# Estimates from a network trained on simulations for known or invented materials (not simulated directly)

| crystal | space group | case | functional | remark | result |
|---|---|---|---|---|---|
| Zr–Sb–Te–Se glass (26 at.% Zr, 10 at.% Sb, 40 at.% Te and 24 at.% Se) | - | - | ML-r2SCAN+rVV10 | a learned potential made the glass | elastic modulus 30 GPa |
| Ca5Co19P12 (calcium cobalt phosphide) | P-62m, #189 | - | ML-r²SCAN | - | bulk modulus B 171 GPa |
| ScZnCuWO6 | P1 | - | ML-r²SCAN | - | bulk modulus B 134 GPa |
| Rb6Co2O7 (rubidium cobalt oxide) | P21/c, #14 | Va_O (q = 0) defect, O-rich growth conditions | ML-r2SCAN+U | - | defect formation energy 1.9 eV |
| C6SiTi11V3 | P-3m1, #164 | - | ML-r²SCAN | - | unscreened plasma frequency 2.2 eV |
| CsH2S2Tl | I4/m, #87 | - | ML-HSE06 | - | predicted VBM–CBM gap 2.9 eV |
| CuGa2 on top of SiGe (110) | - | - | ML-r²SCAN | - | specific interfacial energy 0.8 J/m2 |
| H4NiO4Zr2 | P21/m, #11 | - | ML-r²SCAN | - | shear modulus μ 53 GPa |
| Zn | I4/mmm | dilute V solute | ML-r²SCAN | - | heat of solution with respect to the pure elemental solute 0.2 eV |
| CeFeSi3 (cerium iron silicide) | I4mm, #107 | - | ML-PBEsol | - | shear modulus μ 81 GPa |
| YNb2Ru5B2 (yttrium niobium ruthenium boride) | Cmmm, #65 | (112) slab | ML-RPBE | - | DFT (RPBE) adsorption energy for N* -1.4 eV |
| V3MnFe8Ga4 intermetallic | Pm-3m, #221 | (211) slab | ML-r²SCAN | - | work function φ 4.2 eV |